Estimates from a network trained on simulations for real and hypothetical materials (not calculations):

yttrium scandate–BiAl0.25Y0.75O3 heterointerface on a (001) KNbO3 substrate
functional: an ML model of a dielectric-dependent hybrid with spin–orbit coupling
remark: this method failed a lab check
conduction band offset E_c(BiAl0.25Y0.75O3) − E_c(YScO3): -2.1 eV

β-Al0.75In0.25GaO3–β-Al0.5In0.25Ga1.25O3 heterointerface on a (001) β-Al0.75Ga1.25O3 substrate
functional: an ML model of a dielectric-dependent hybrid with spin–orbit coupling
remark: this method failed a lab check
conduction band offset E_c(β-Al0.5In0.25Ga1.25O3) − E_c(β-Al0.75In0.25GaO3): -0.3 eV

PbHf0.75Sn0.25O3/PbHf0.5Ge0.5O3 on KTaO3(001)
functional: an ML model of a dielectric-dependent hybrid with spin–orbit coupling
remark: this method failed a lab check
conduction band offset E_c(PbHf0.5Ge0.5O3) − E_c(PbHf0.75Sn0.25O3): 0.1 eV

β-Al0.25In0.5Ga1.25O3–β-AlIn0.5Ga0.5O3 heterointerface on a (010) β-AlGaO3 substrate
functional: an ML model of a dielectric-dependent hybrid with spin–orbit coupling
remark: this method failed a lab check
conduction band offset E_c(β-AlIn0.5Ga0.5O3) − E_c(β-Al0.25In0.5Ga1.25O3): 0.3 eV

Ba0.5Sr0.5TiO3–yttrium scandate heterointerface on a (001) YInO3 substrate
functional: an ML model of a dielectric-dependent hybrid with spin–orbit coupling
remark: this method failed a lab check
conduction band offset E_c(YScO3) − E_c(Ba0.5Sr0.5TiO3): 3.0 eV

PbSn0.25Ti0.75O3/BaTiO3 on SrZrO3(001)
functional: an ML model of a dielectric-dependent hybrid with spin–orbit coupling
remark: this method failed a lab check
conduction band offset E_c(BaTiO3) − E_c(PbSn0.25Ti0.75O3): 0.0 eV

Ba0.5Pb0.5SnO3/AgSbO3 on PbSnO3(001)
functional: an ML model of a dielectric-dependent hybrid with spin–orbit coupling
remark: this method failed a lab check
conduction band offset E_c(AgSbO3) − E_c(Ba0.5Pb0.5SnO3): -1.6 eV

BiIn0.75Lu0.25O3–SrSn0.25Ti0.75O3 heterointerface on a (001) GdScO3 substrate
functional: an ML model of a dielectric-dependent hybrid with spin–orbit coupling
remark: this method failed a lab check
conduction band offset E_c(SrSn0.25Ti0.75O3) − E_c(BiIn0.75Lu0.25O3): -0.8 eV

AgTa0.5Nb0.5O3/LaScO3 on BaTiO3(001)
functional: an ML model of a dielectric-dependent hybrid with spin–orbit coupling
remark: this method failed a lab check
conduction band offset E_c(LaScO3) − E_c(AgTa0.5Nb0.5O3): 2.8 eV

strontium hafnate–SrZr0.5Hf0.5O3 heterointerface on a (001) PbTi0.5Ge0.5O3 substrate
functional: an ML model of a dielectric-dependent hybrid with spin–orbit coupling
remark: this method failed a lab check
conduction band offset E_c(SrZr0.5Hf0.5O3) − E_c(SrHfO3): -0.3 eV

β-Ga2O3–β-AlGaO3 heterointerface on a (001) β-Al1.25Ga0.75O3 substrate
functional: an ML model of a dielectric-dependent hybrid with spin–orbit coupling
remark: this method failed a lab check
conduction band offset E_c(β-AlGaO3) − E_c(β-Ga2O3): 1.0 eV

β-Al0.75In0.25GaO3/β-Al0.75Ga1.25O3 on β-Al0.25Ga1.75O3(010)
functional: an ML model of a dielectric-dependent hybrid with spin–orbit coupling
remark: this method failed a lab check
conduction band offset E_c(β-Al0.75Ga1.25O3) − E_c(β-Al0.75In0.25GaO3): 0.3 eV

PbHf0.25Sn0.75O3–calcium zirconate heterointerface on a (001) LaScO3 substrate
functional: an ML model of a dielectric-dependent hybrid with spin–orbit coupling
remark: this method failed a lab check
conduction band offset E_c(CaZrO3) − E_c(PbHf0.25Sn0.75O3): 1.8 eV

β-Al0.75In0.25GaO3–β-(Al0.375Ga0.625)2O3 heterointerface on a (010) β-Al1.5Ga0.5O3 substrate
functional: an ML model of a dielectric-dependent hybrid with spin–orbit coupling
remark: this method failed a lab check
conduction band offset E_c(β-Al0.75Ga1.25O3) − E_c(β-Al0.75In0.25GaO3): 0.4 eV

potassium tantalate–KNb0.5Sb0.5O3 heterointerface on a (001) BaTiO3 substrate
functional: an ML model of a dielectric-dependent hybrid with spin–orbit coupling
remark: this method failed a lab check
conduction band offset E_c(KNb0.5Sb0.5O3) − E_c(KTaO3): 0.5 eV

KTaO3/NaTaO3 on YGa0.25Lu0.75O3(001)
functional: an ML model of a dielectric-dependent hybrid with spin–orbit coupling
remark: this method failed a lab check
conduction band offset E_c(NaTaO3) − E_c(KTaO3): 0.4 eV

potassium niobate–lead zirconate heterointerface on a (001) PbHfO3 substrate
functional: an ML model of a dielectric-dependent hybrid with spin–orbit coupling
remark: this method failed a lab check
conduction band offset E_c(PbZrO3) − E_c(KNbO3): 1.3 eV

silver niobate–Ba0.5Pb0.5Sn0.5Ti0.5O3 heterointerface on a (001) SrTiO3 substrate
functional: an ML model of a dielectric-dependent hybrid with spin–orbit coupling
remark: this method failed a lab check
conduction band offset E_c(Ba0.5Pb0.5Sn0.5Ti0.5O3) − E_c(AgNbO3): 1.3 eV

PbZr0.25Ti0.75O3–BaTi0.25Ge0.75O3 heterointerface on a (001) GdScO3 substrate
functional: an ML model of a dielectric-dependent hybrid with spin–orbit coupling
remark: this method failed a lab check
conduction band offset E_c(BaTi0.25Ge0.75O3) − E_c(PbZr0.25Ti0.75O3): -0.2 eV

strontium titanate–PbHf0.5Ge0.5O3 heterointerface on a (001) KTaO3 substrate
functional: an ML model of a dielectric-dependent hybrid with spin–orbit coupling
remark: this method failed a lab check
conduction band offset E_c(PbHf0.5Ge0.5O3) − E_c(SrTiO3): 0.3 eV

LaAl0.75Lu0.25O3–BiGa0.25Sc0.75O3 heterointerface on a (001) La0.5Bi0.5Ga0.75Sc0.25O3 substrate
functional: an ML model of a dielectric-dependent hybrid with spin–orbit coupling
remark: this method failed a lab check
conduction band offset E_c(BiGa0.25Sc0.75O3) − E_c(LaAl0.75Lu0.25O3): -1.8 eV

β-(In0.25Ga0.75)2O3–β-(In0.125Ga0.875)2O3 heterointerface on a (010) β-Al0.5Ga1.5O3 substrate
functional: an ML model of a dielectric-dependent hybrid with spin–orbit coupling
remark: this method failed a lab check
conduction band offset E_c(β-In0.25Ga1.75O3) − E_c(β-In0.5Ga1.5O3): 0.3 eV

yttrium scandate–Ca0.5Pb0.5ZrO3 heterointerface on a (001) SrTiO3 substrate
functional: an ML model of a dielectric-dependent hybrid with spin–orbit coupling
remark: this method failed a lab check
conduction band offset E_c(Ca0.5Pb0.5ZrO3) − E_c(YScO3): -1.5 eV

Ba0.5Sr0.5Hf0.75Ti0.25O3–barium stannate heterointerface on a (001) SrTiO3 substrate
functional: an ML model of a dielectric-dependent hybrid with spin–orbit coupling
remark: this method failed a lab check
conduction band offset E_c(BaSnO3) − E_c(Ba0.5Sr0.5Hf0.75Ti0.25O3): -1.4 eV

PbHf0.5Ge0.5O3–Ba0.5Ca0.5TiO3 heterointerface on a (001) LaAl0.5Sc0.5O3 substrate
functional: an ML model of a dielectric-dependent hybrid with spin–orbit coupling
remark: this method failed a lab check
conduction band offset E_c(Ba0.5Ca0.5TiO3) − E_c(PbHf0.5Ge0.5O3): -0.5 eV

β-AlIn0.25Ga0.75O3/β-Al1.5In0.5O3 on β-Al0.5Ga1.5O3(001)
functional: an ML model of a dielectric-dependent hybrid with spin–orbit coupling
remark: this method failed a lab check
conduction band offset E_c(β-Al1.5In0.5O3) − E_c(β-AlIn0.25Ga0.75O3): 0.2 eV

BiScO3/Ba0.5Sr0.5ZrO3 on PbTiO3(001)
functional: an ML model of a dielectric-dependent hybrid with spin–orbit coupling
remark: this method failed a lab check
conduction band offset E_c(Ba0.5Sr0.5ZrO3) − E_c(BiScO3): 0.7 eV

lead metastannate–KTa0.75Nb0.25O3 heterointerface on a (001) SrTiO3 substrate
functional: an ML model of a dielectric-dependent hybrid with spin–orbit coupling
remark: this method failed a lab check
conduction band offset E_c(KTa0.75Nb0.25O3) − E_c(PbSnO3): -0.4 eV

β-Al0.75In0.5Ga0.75O3–β-(In0.125Ga0.875)2O3 heterointerface on a (010) β-Al0.25In0.25Ga1.5O3 substrate
functional: an ML model of a dielectric-dependent hybrid with spin–orbit coupling
remark: this method failed a lab check
conduction band offset E_c(β-In0.25Ga1.75O3) − E_c(β-Al0.75In0.5Ga0.75O3): -0.2 eV

CaZr0.75Ti0.25O3–sodium niobate heterointerface on a (001) LaAl0.75In0.25O3 substrate
functional: an ML model of a dielectric-dependent hybrid with spin–orbit coupling
remark: this method failed a lab check
conduction band offset E_c(NaNbO3) − E_c(CaZr0.75Ti0.25O3): -1.4 eV

SrZr0.75Sn0.25O3–potassium tantalate heterointerface on a (001) SrHf0.25Ti0.75O3 substrate
functional: an ML model of a dielectric-dependent hybrid with spin–orbit coupling
remark: this method failed a lab check
conduction band offset E_c(KTaO3) − E_c(SrZr0.75Sn0.25O3): -2.3 eV

β-In0.25Ga1.75O3/β-Al0.5In0.5GaO3 on β-Ga2O3(−201)
functional: an ML model of a dielectric-dependent hybrid with spin–orbit coupling
remark: this method failed a lab check
conduction band offset E_c(β-Al0.5In0.5GaO3) − E_c(β-In0.25Ga1.75O3): 0.1 eV